Estimated by a model fitted to DFT

ML-estimated HSE06 gives Ca on Si's site next to interstitial O in quartz (SiO2) (space group P3221) (remark: shallow levels aren't counted) a +1/0 charge-state transition energy above the VBM of 1.37 eV.

ML-predicted HSE06 predicts that F on S's site next to Sn on Mo's site in 2H-MoS2 (space group P63/mmc) has a binding energy (Fermi level at mid-gap) of 1.4 eV.

ML-estimated HSE06 predicts that the Ag_Hf-Li_i complex in HfZrO4 (space group Pc) (an ordered alloy) has a binding energy associated with Ag_Hf(-3) + Li_i(+1) → Ag_Hf–Li_i(-2) of 1.21 eV.

estimated HSE06 gives the W_Hf-Cu_i complex in monoclinic HfO2 (remark: shallow levels aren't counted) a +3/+2 level relative to the VBM of 2.59 eV.

ML-predicted r2SCAN predicts that manganese migration by the vacancy mechanism in SiC (space group F-43m) (3C, on Si's site, paired with a vacancy of Si, charge 0) has a migration barrier of 4.72 eV.

estimated HSE06 predicts that the C_Al-K_i pair in alpha-Al2O3 (space group R-3c) has a binding energy (positive if they attract) (C_Al(-2) + K_i(+1) → C_Al–K_i(-1)) of 2.17 eV.

ML-HSE06 gives Sb migration by the interstitial mechanism in ZrO2 (space group P21/c) (monoclinic, charge +3) a hopping barrier for long-range diffusion of 2.32 eV.

ML-estimated HSE06 predicts that one N atom in an interstitial position in the first coordination shell of the Li interstitial in silicon has a binding energy (positive if they attract) (Li_i(+1) + N_i(0) → Li_i–N_i(+1)) of 0.68 eV.

ML-HSE06 predicts that a vacancy left by a missing Ga atom and an interstitial O atom side by side in β-Ga2O3 (remark: shallow levels aren't counted) has a ε(+1/0) − E_V of 1.58 eV.